Estimates, from a fitted model

Columns: ML-estimated refractive index; ML-estimated volume per atom [Å^3]; ML-estimated bulk modulus [gigapascals]; ML-estimated band gap [eV]
GaZrCsO4 1.80, 17.4, 66, 5.14
Al2HfO4.09F1.94H0.06 1.75, 10.4, 173, 7.20
Re3O7Br7 2.28, 24, 13.1, 2.07
LiCaAl2H9 1.84, 10.5, 28.9, 4.55
Sn0.33Cd0.541Ba0.1032Pb0.0258F2 1.67, 15.1, 56, 5.13
Mn2Mo3Na2O12 (P213, No. 198) 1.86, 14.5, 49.7, 2.56
Mg0.056Hf0.056Ga0.8436Al0.0444N 2.32, 11.8, 186, 3.45
Mo3K2BaO13Se 1.88, 15.9, 37.0, 3.40
CdSbHO3 (R-3, No. 148) 2.02, 14.0, 45.6, 3.37